| Formula | Theory | Remark | Barrier height Φ_Bn [eV] |
|---|---|---|---|
| monolayer SnO supported on Mo(111) | ML-r²SCAN+rVV10 with HSE06 band edges | this method failed a lab check | 1.82 |
| monolayer GaTe supported on CoSi2(111) | ML-r²SCAN+rVV10 with HSE06 band edges | this method failed a lab check | 1.27 |
| monolayer PtSe2 supported on HfSiS | ML-r²SCAN+rVV10 with HSE06 band edges | this method failed a lab check | 0.76 |
| monolayer Bi2Se3 supported on IrTe2 | ML-r²SCAN+rVV10 with HSE06 band edges | this method failed a lab check | -0.40 |
| monolayer WSi2N4 supported on Ag(100) | ML-r²SCAN+rVV10 with HSE06 band edges | this method failed a lab check | 0.61 |
| monolayer antimonene supported on Mo(111) | ML-r²SCAN+rVV10 with HSE06 band edges | this method failed a lab check | 1.03 |
| monolayer arsenene supported on W(110) | ML-r²SCAN+rVV10 with HSE06 band edges | this method failed a lab check | 0.88 |
| monolayer MoSSe (S side down) supported on V(110) | ML-r²SCAN+rVV10 with HSE06 band edges | this method failed a lab check | 0.77 |
| monolayer ZrNCl supported on ZrSiSe | ML-r²SCAN+rVV10 with HSE06 band edges | this method failed a lab check | 0.37 |
| monolayer SnO supported on Ti(0001) | ML-r²SCAN+rVV10 with HSE06 band edges | this method failed a lab check | 1.63 |
| monolayer HfS2 supported on Cu3Au(111) | ML-r²SCAN+rVV10 with HSE06 band edges | this method failed a lab check | 0.27 |
| monolayer WSe2 supported on ZrC(100) | ML-r²SCAN+rVV10 with HSE06 band edges | this method failed a lab check | 0.49 |
| monolayer WSi2N4 on HfSiS | ML-r²SCAN+rVV10 with HSE06 band edges | this method failed a lab check | 1.84 |
| monolayer GaS supported on Re(10-10) | ML-r²SCAN+rVV10 with HSE06 band edges | this method failed a lab check | 0.89 |
| monolayer Sb2Te3 on Bi(01-12) | ML-r²SCAN+rVV10 with HSE06 band edges | this method failed a lab check | -0.15 |
| monolayer Sb2Te3 supported on PdBi2 | ML-r²SCAN+rVV10 with HSE06 band edges | this method failed a lab check | -0.26 |
| monolayer antimonene supported on Pb(110) | ML-r²SCAN+rVV10 with HSE06 band edges | this method failed a lab check | 0.64 |
| monolayer α-In2Se3 (octahedral In down) supported on Pd(110) | ML-r²SCAN+rVV10 with HSE06 band edges | this method failed a lab check | -0.22 |
| monolayer TiS3 supported on Os(10-10) | ML-r²SCAN+rVV10 with HSE06 band edges | this method failed a lab check | 0.08 |
| monolayer GaSe supported on Ag(110) | ML-r²SCAN+rVV10 with HSE06 band edges | this method failed a lab check | 0.53 |
| monolayer Bi2Se3 supported on Al(110) | ML-r²SCAN+rVV10 with HSE06 band edges | this method failed a lab check | -0.85 |
| monolayer MoSi2N4 supported on Ag(100) | ML-r²SCAN+rVV10 with HSE06 band edges | this method failed a lab check | 0.09 |
| monolayer PtSe2 supported on In(101) | ML-r²SCAN+rVV10 with HSE06 band edges | this method failed a lab check | 0.62 |
| monolayer BiOCl supported on Cu3Au(111) | ML-r²SCAN+rVV10 with HSE06 band edges | this method failed a lab check | -0.17 |